# Approximate values from a learned model

trigonal Ca3NiTa2O9 (P-3m1, No. 164), (0001) face, from the bulk band edges by ML-r2SCAN+U → valence band maximum below the vacuum level 4.85 eV
rhombohedral Sc6Te5P2Se7 (R-3m, No. 166), (0001) face, from the bulk band edges by ML-HSE → valence band maximum below the vacuum level 5.90 eV
orthorhombic BaLuAgS3 (Cmcm, No. 63), (131) face, from the bulk band edges by ML-HSE → valence band maximum below the vacuum level 4.94 eV
Na3SiO3(NH2) (P-1), (001) surface, from the bulk band edges by ML-r²SCAN → valence band maximum below the vacuum level 4.39 eV
orthorhombic BaPtS2 (Cmcm, No. 63), (010) face, from the bulk band edges by ML-r2SCAN+rVV10 → valence band maximum below the vacuum level 3.16 eV
orthorhombic MgCd2S3 (Imm2, No. 44), (100) face, from the bulk band edges by ML-r2SCAN+rVV10 → valence band maximum below the vacuum level 6.52 eV
orthorhombic YSi2N3 (Pba2, No. 32), (010) face, from the bulk band edges by ML-r²SCAN → valence band maximum below the vacuum level 4.05 eV
Ga5Cr7O17 (Cmcm), (101) surface, from the bulk band edges by ML-r2SCAN+U → valence band maximum below the vacuum level 5.18 eV